Machine-learned estimates follow: all values approximate what the named method would give, and none is a calculation or measurement. Some random noise has been added.

Applied to Cu2O(111) (cuprite structure) coated with Cu(111), with titanium at a dose of 1.2e15 cm^-2 at the boundary (remark: not checked against measurements), surrogate DFT-r2SCAN gives the work of separation after relaxation as about 1.8 J/m².
Here the interstitial trapping energy for the defect in diamond-cubic Ge (Fd-3m) made by adding an interstitial ruthenium atom to a vacancy decorated with four B on adjacent substitutional sites (remark: all defects neutral) is given by surrogate DFT-HSE06 as about 4.22 eV.
The dopant segregation energy (positive if the dopant prefers the semiconductor interior to every interface site) for one cobalt atom in an interstitial position at the plane of contact between Re2P and Si(100) (remark: an idealized interface), according to surrogate DFT-r2SCAN, is -1.9 eV.
Checked the surrogate DFT-HSE06 binding energy (positive if they attract) (between neutral defects) for the Ga_{Ge}-Li_{Ge} complex in diamond-cubic Ge and got 0.78 eV.
With exchange and correlation described by surrogate DFT-r2SCAN, the work of separation after relaxation for the Ir(111)/Sr-terminated SrHfO3(010) (orthorhombic perovskite structure) stack with 3.0 atoms/nm² of fluorine between the layers (remark: not checked against measurements) is 0.8 J/m².
The surrogate DFT-r2SCAN interfacial work of separation (both surfaces relaxed, impurity retained by the one that binds it more strongly) for an overlayer of Pt3Sn(111) on PbO(001) (litharge structure) with sulfur at a dose of 1.1e15 cm^-2 at the buried interface (remark: not checked against measurements) is 0.3 J/m².
For a system consisting of a monovacancy with three S and one N substituted in its first shell in Si-I, the surrogate DFT-HSE06 cluster binding energy (isolated neutral vacancy and dopants minus the neutral cluster) is 10.8 eV.
The value we adopt for the surrogate DFT-r2SCAN dopant segregation energy (positive if the dopant prefers the semiconductor interior to every interface site) of the hafnium interstitial at the boundary between Ge(111) and a film of V3Pt (remark: an idealized interface) is about -2.3 eV.
For tin replacing zirconium neighboring a zirconium vacancy in zircon (O4SiZr), the association energy (energy cost of separating the pair) for neutral pair from neutral constituents at the surrogate DFT-HSE06 level of theory is about -0.1 eV.
At the surrogate DFT-r2SCAN level, the segregation energy (minimum dopant energy over interface sites minus its energy within the semiconductor) for gallium at a site normally held by Si located at the SiGe(100)/Tm boundary (remark: an idealized interface) is -0.5 eV.
We consider the NiAl(110)-on-VB(101) (CrB structure) interface carrying 13.3 atoms of sulfur per square nanometre (remark: this method has passed no lab check, and failed one on pairs that react), for which the surrogate r2SCAN+rVV10 separation energy per unit area (after relaxation, impurity kept on the side that minimizes the energy) is 2.0 J/m².
